Approximate values: calculated results with some random noise added.

This section concerns arsenic diffusing interstitially in GaP (+1 charge state), whose ΔE_m for 3D migration in approximate DFT-HSE06 is about 1.2 eV.
Density functional theory with approximate DFT-HSE06 puts the metastable transition level ε(3-/2-) measured down from the CBM for an indium monovacancy in bixbyite In₂O₃ (Ia3̄) at 0.89 eV.
The approximate r2SCAN with HSE06 band edges prediction for the Schottky barrier to the conduction band of 3C-SiC(110) with a Pt₇Cu overlayer (remark: this method failed its lab check) is 0.32 eV.
Turning to phosphorus on a lattice site neighboring indium on a lattice site in Si, the approximate DFT-HSE06 E_b for p-type limit, E_F = E_v (positive if bound) amounts to 1.26 eV.
For Ba on Hf's site next to C on O's site in monoclinic HfO2 (P21/c) (remark: the host may rearrange around Ba_Hf–C_O(+6); Ba_Hf–C_O(+6) may not be converged; the host may rearrange around Ba_Hf(0); the host may rearrange around C_O(+6); C_O(+6) may not be converged), approximate DFT-HSE06 gives the E_b for Ba_{Hf}⁰ + C_{O}⁶⁺ → (Ba_{Hf}-C_{O})⁶⁺ (positive if bound) as 1.7 eV.
The approximate r2SCAN+rVV10 with HSE06 band edges result for the conduction band offset (Bi₂GeO₅ relative to Ta₃N₅) of orthorhombic Bi₂GeO₅(100) deposited on orthorhombic Ta₃N₅(110) is about -0.31 eV.
